A fitted model's guesses for known or invented materials (not calculations)

Crystal  Space group  Theory  Result
MgTiCoRu2Rh3Re2  P2/m  ML-DFT-r2SCAN  net spin moment 0.001 μB/atom
InSnTe2Mo26Ir8  Cmmm, orthorhombic  ML-DFT-r2SCAN  imaginary part of the dielectric function at 633 nm 35.6